A fitted model's guesses (not calculations):

Within ML-HSE06, a (010)-oriented surface of SrBi$_2$As$_2$O$_9$ (Aea2) (from the bulk band edges) is found to have an ionization potential (IP) of 8.02 eV.
Within ML-HSE06, the (001) surface of BaZnSe2 (Pnma) (from the bulk band edges) is found to have an ionization potential (IP) of 5.81 eV.
A (310)-oriented surface of TlPrMo$_2$O$_8$ (Pbcn) (from the bulk band edges) was studied in ML-r2SCAN (remark: 4f levels left out), where its ionization potential (IP) equals 7.34 eV.
The (11-1) surface of LiCr3O8 (P21/c) (from the bulk band edges) was studied in ML-r²SCAN+U+rVV10, where its ionization potential (IP) equals 7.88 eV.
Within ML-HSE06, a (001)-oriented surface of Sr$_2$HoRuO$_6$ (P2$_1$/c) (from the bulk band edges) (remark: 4f levels left out) is found to have an ionization potential (IP) of 4.76 eV.
A (001)-oriented surface of AsLa$_2$CuSe$_4$ (Cmcm) (from the bulk band edges) was studied in ML-r²SCAN+rVV10, where its ionization potential (IP) equals 5.17 eV.
A (001)-oriented surface of MgNb$_2$O$_6$ (P4$_2$/mnm) (from the bulk band edges) was studied in ML-r2SCAN, where its ionization potential (IP) equals 5.89 eV.
Within ML-r2SCAN, a (30$\bar{1}$)-oriented surface of C$_{18}$H$_{13}$NO (C2/c) (from the bulk band edges) is found to have an ionization potential (IP) of 5.36 eV.
Within ML-r2SCAN, a (110)-oriented surface of CdO (P4$_2$/mnm) (from the bulk band edges) is found to have an ionization potential (IP) of 5.69 eV.
A (001)-oriented surface of InAlSb$_2$ (P$\bar{4}$m2) (from the bulk band edges) was studied in ML-r²SCAN+rVV10, where its ionization potential (IP) equals 4.57 eV.
The (001) surface of CsCN (Pmmn) (from the bulk band edges) was studied in ML-HSE06, where its ionization potential (IP) equals 6.72 eV.
Within ML-r²SCAN+U, the (110) surface of ZnCr2Co26CuO40 (C2/m) (from the bulk band edges) is found to have an ionization potential (IP) of 5.31 eV.
Within ML-r2SCAN, a (114)-oriented surface of Se$_2$GeAs$_4$ (Pnma) (from the bulk band edges) is found to have an ionization potential (IP) of 5.12 eV.
A (100)-oriented surface of SrAgTeF (P4/nmm) (from the bulk band edges) was studied in ML-r²SCAN+rVV10, where its ionization potential (IP) equals 4.09 eV.
Within ML-r2SCAN, a (110)-oriented surface of Mg$_2$C (Fm$\bar{3}$m) (from the bulk band edges) is found to have an ionization potential (IP) of 3.95 eV.
The (0001) surface of Ca3V2O8 (R-3m) (from the bulk band edges) was studied in ML-r2SCAN, where its ionization potential (IP) equals 5.03 eV.
Within ML-HSE06, the (001) surface of HfMo2O8 (C2/c) (from the bulk band edges) is found to have an ionization potential (IP) of 9.23 eV.
Within ML-r²SCAN+rVV10, a (321)-oriented surface of CuMg$_{14}$BS$_{16}$ (I$\bar{4}$2m) (from the bulk band edges) is found to have an ionization potential (IP) of 5.12 eV.
A (102)-oriented surface of KInS$_2$ (I$\bar{4}$2d) (from the bulk band edges) was studied in ML-r2SCAN, where its ionization potential (IP) equals 5.51 eV.
A (201)-oriented surface of La$_2$O$_3$ (C2/m) (from the bulk band edges) was studied in ML-r2SCAN, where its ionization potential (IP) equals 5.46 eV.
Within ML-r2SCAN, a (001)-oriented surface of C$_3$SnO$_8$ (Immm) (from the bulk band edges) is found to have an ionization potential (IP) of 8.49 eV.
A (011)-oriented surface of CaCd$_3$S$_4$ (Pmn2$_1$) (from the bulk band edges) was studied in ML-HSE06, where its ionization potential (IP) equals 6.63 eV.
A (100)-oriented surface of X1 phase Y$_2$SiO$_5$ (from the bulk band edges) was studied in ML-HSE06, where its ionization potential (IP) equals 6.91 eV.
Within ML-r2SCAN, a (001)-oriented surface of HoBi$_{10}$Ru$_4$ClO$_{26}$ (P4/mmm) (from the bulk band edges) (remark: 4f levels left out) is found to have an ionization potential (IP) of 5.27 eV.